Surrogate-model predictions

Q: What does surrogate r²SCAN+rVV10 give for a C2/m CuAl(001)/P6_3/mmc InSe(0001) stack (remark: this method failed a lab check: work of separation)?
A: The work of separation is 0.74 J/m2.

Task: estimate the surrogate r²SCAN+rVV10 result for a Pm-3m MgAu(111)/Pm-3m ZrRu(100) stack.
Answer: work of separation 2.96 J/m2

Q: What does surrogate r²SCAN+rVV10 give for an I4/mmm TiAl3(001)/P4_12_12 MgAs4(100) stack (remark: this method failed a lab check: work of separation)?
A: The work of separation is 2.23 J/m2.

Task: estimate the surrogate r²SCAN+rVV10 result for a P6_3/mmc Cd(0001)/Fm-3m SrS(100) stack (remark: this method failed a lab check: work of separation).
Answer: work of separation 0.54 J/m2

Task: estimate the surrogate r²SCAN+rVV10 result for Pm-3m LaZn(100) on P43212 ZnP2(001) (remark: this method failed a lab check: work of separation).
Answer: work of separation 1.88 J/m2

Q: What does surrogate r²SCAN+rVV10 give for a P-3m1 Ni2In3(01-11)/P4/mbm Nb3B2(100) stack?
A: The work of separation is 3.59 J/m2.

Q: What does surrogate r²SCAN+rVV10 give for Fm-3m Al(100) on R-3m CsICl2(11-20) (remark: this method failed a lab check: work of separation)?
A: The work of separation is 0.46 J/m2.

Q: What does surrogate r²SCAN+rVV10 give for the Pb(111)/brookite-type TiO2(001) interface (remark: this method failed a lab check: a work of adhesion's change between two substrates)?
A: The work of separation is 0.45 J/m2.

Task: estimate the surrogate r²SCAN+rVV10 result for an Imma NiFe2O4(100) [spinel (110)]/I-42d CdSnP2(110) stack.
Answer: work of separation 1.4 J/m2

Task: estimate the surrogate r²SCAN+rVV10 result for a Pm-3m VRh3(111)/P6/mmm SrPd5(0001) stack.
Answer: work of separation 4.18 J/m2

Task: estimate the surrogate r²SCAN+rVV10 result for the Sc(0001)/rock salt-type TaN(110) interface (remark: this method has passed no lab check, and failed one on pairs that react).
Answer: work of separation 4.18 J/m2

Q: What does surrogate r²SCAN+rVV10 give for a Pnma SrRuO3(010)/P-3m1 Ta2C(01-11) stack?
A: The work of separation is 4.48 J/m2.

Task: estimate the surrogate r²SCAN+rVV10 result for a P-6m2 NbN(10-11)/P-3m1 PtTe2(0001) stack.
Answer: work of separation 1.94 J/m2

Q: What does surrogate r²SCAN+rVV10 give for P63/mmc Lu(10-10) on P4/mbm Hf3Si2(100)?
A: The work of separation is 3.09 J/m2.

Q: What does surrogate r²SCAN+rVV10 give for Im-3m Mo(110) on P63/mmc MoSe2(0001) (remark: this method failed a lab check: work of separation)?
A: The work of separation is 1.48 J/m2.

Q: What does surrogate r²SCAN+rVV10 give for a P4mm BaTiO3(110)/Fd-3m CoCr2O4(110) stack?
A: The work of separation is 2.82 J/m2.

Q: What does surrogate r²SCAN+rVV10 give for a Pm-3m TmMg(100)/I4_1/a SrWO4(001) stack (remark: this method failed a lab check: work of separation)?
A: The work of separation is 2.32 J/m2.

Task: estimate the surrogate r²SCAN+rVV10 result for Pm-3m HoTl(111) on P63/mmc WS2(0001) (remark: this method failed a lab check: work of separation).
Answer: work of separation 1.23 J/m2

Q: What does surrogate r²SCAN+rVV10 give for a Fm-3m VH2(110)/Im-3m Ta(110) stack?
A: The work of separation is 4.14 J/m2.

Task: estimate the surrogate r²SCAN+rVV10 result for a P6/mmm La10Si8O3(10-10)/Cmcm BaPdS2(010) stack (remark: this method failed a lab check: work of separation).
Answer: work of separation 1.35 J/m2

Task: estimate the surrogate r²SCAN+rVV10 result for I4/mmm Sm2O2Te(101) on I41/amd HfSiO4(100).
Answer: work of separation 1.11 J/m2

Task: estimate the surrogate r²SCAN+rVV10 result for a Fm-3m Pd(100)/P4/mmm CuAu(001) stack.
Answer: work of separation 3.96 J/m2

Task: estimate the surrogate r²SCAN+rVV10 result for a Pbcn W2C(101)/I4/mmm Th2N2Te(101) stack (remark: this method failed a lab check: work of separation).
Answer: work of separation 2.45 J/m2

Q: What does surrogate r²SCAN+rVV10 give for the Sr(111)/α-silicon nitride-type Si3N4(10−10) interface (remark: this method failed its lab check)?
A: The work of separation is 2.28 J/m2.

Task: estimate the surrogate r²SCAN+rVV10 result for a R32 Ni3Se2(10-11)/Pnma SrNbO3(010) stack.
Answer: work of separation 1.58 J/m2

Task: estimate the surrogate r²SCAN+rVV10 result for CoAl(110) on Ru-ended RuSi(111) (caesium chloride structure) (remark: this method has passed no lab check, and failed one on pairs that react).
Answer: work of separation 3.58 J/m2

Q: What does surrogate r²SCAN+rVV10 give for Pnma Nb2C(100) on Pm-3m Sc3InN(100)?
A: The work of separation is 3.4 J/m2.

Task: estimate the surrogate r²SCAN+rVV10 result for a Fm-3m Ni(100)/P3_121 GeO2(10-11) stack (remark: this method failed a lab check: work of separation).
Answer: work of separation 2.05 J/m2

Q: What does surrogate r²SCAN+rVV10 give for a Fm-3m Au(111)/Fd-3m LaRu2(100) stack?
A: The work of separation is 2.77 J/m2.

Task: estimate the surrogate r²SCAN+rVV10 result for a Pnma LaGaO3(110)/Fd-3m CoAl2O4(111) stack.
Answer: work of separation 2.59 J/m2

Q: What does surrogate r²SCAN+rVV10 give for a Fm-3m Ac(100)/P6_3mc PbI2(0001) [4H polytype] stack (remark: this method failed a lab check: work of separation)?
A: The work of separation is 1.04 J/m2.

Task: estimate the surrogate r²SCAN+rVV10 result for a Cmcm YGe3(010)/P6_3/mmc Ti2InN(0001) stack.
Answer: work of separation 3.95 J/m2